Machine-learning estimates, not calculations

ZrO2, mobile interstitial Nb in the +3 charge state, monoclinic
functional: ML-predicted r2SCAN
migration enthalpy: 2.35 eV

bulk hexagonal BN, Sn_B substitution next to an extra, interstitial Mn atom
functional: ML-HSE06
fixed-charge binding energy for Sn_B(0) + Mn_i(+1) → Sn_B–Mn_i(+1): 2.22 eV

HfZrO4 in Pc, 1NN complex of Sc on the Hf sublattice with the I_O substitutional defect, an ordered alloy
functional: ML-HSE06
remark: shallow levels aren't counted
transition level for 0/-2 relative to the VBM: 5.02 eV

4H-SiC in P63mc, As on C's site next to P on Si's site
functional: estimated HSE06
charge-neutral pair binding energy: 0.77 eV

bromellite (BeO), Be vacancy directly beside S on the O sublattice
functional: surrogate HSE06
binding energy of the complex formed via S_O(0) + v_Be(-2) → S_O–v_Be(-2): 1.14 eV

wurtzite GaN, vacancy of N next to a vacancy of N
functional: ML-HSE06
binding energy evaluated at the valence band's top: -1.73 eV

silicon, Pd on the Si sublattice immediately neighbouring P at a site normally held by Si
functional: ML-predicted HSE06
remark: shallow levels aren't counted
thermodynamic 0/-1 level above the valence band: 1.01 eV

monoclinic HfO2, iron substituting for hafnium next to scandium at a hafnium site
functional: ML-estimated HSE06
remark: shallow levels aren't counted
(+2/+1) level measured from the valence band maximum: 0.12 eV

bulk 2H-MoS2, H_i defect immediately neighbouring the Fe_Mo substitutional defect
functional: surrogate HSE06
remark: shallow levels aren't counted
transition level above valence band (0/-1): 1.22 eV

cubic Sc2O3 in Ia-3, C on the Sc sublattice adjacent to a single B atom replacing Sc
functional: ML-estimated HSE06
binding energy (positive if they attract) (between neutral defects): 1.3 eV

InGaZnO4 in P2/m, Br_O-Re_In complex, an ordered alloy
functional: ML-HSE06
remark: shallow levels aren't counted
thermodynamic charge transition level (+3/+2) from the valence band: 1.69 eV

2H-WS2 in P63/mmc, Be-on-W substitution directly beside substitutional B on the W site
functional: surrogate HSE06
neutral binding energy: 0.8 eV

cubic Y2O3, Hf occupying one Y site in the first coordination shell of a single Zn atom replacing Y
functional: ML-predicted HSE06
reaction energy gain for Hf_Y(+1) + Zn_Y(0) → Hf_Y–Zn_Y(+1): 0.28 eV

C in Fd-3m, Ba migration by the interstitial mechanism, diamond-cubic, charge +2
functional: ML-r2SCAN
migration barrier: 2.95 eV

GaP, +2 state of O_P + V_P complex, zinc-blende
functional: ML-r2SCAN
kinetic barrier to long-range diffusion: 2.55 eV

zinc-blende GaAs, Ga on As's site next to Ge on Ga's site
functional: estimated HSE06
binding energy with pair and constituents neutral: 1.75 eV